ML estimates for materials that may not exist (not first-principles results).

BrPb2Co2F11 [Imm2, orthorhombic]; ML-r2SCAN+U; effective mass of holes: 9.0 m0
B8SbAs5P2 [Pm, monoclinic]; ML-r²SCAN; formation enthalpy: -0.12 eV/atom
Ag10Ga4In6Te5Se15 [I212121, orthorhombic]; ML-r2SCAN+rVV10; isotopically pure average lattice thermal conductivity at room temperature (r2SCAN, BTE): 0.42 W/m·K
NiSi2 (110)/monolayer TiS3; ML-r2SCAN+rVV10; unrelaxed work of adhesion: 0.56 J/m2
Cu3Au (111)/monolayer GaSe; ML-r2SCAN+rVV10; unrelaxed work of adhesion: 0.56 J/m2
a-Se0.51Sb0.27S0.22; ML-HSE (remark: a learned potential made the glass); estimated gap without tail states: 1.60 eV
FeGaIrO6 [P-31c]; ML-HSE; ε_inf: 9.9
BaSe3 (001)/NaF (100) junction, lattice match 2; ML-r2SCAN+rVV10 with HSE06 band edges; Ev(film) - Ev(substrate): 1.98 eV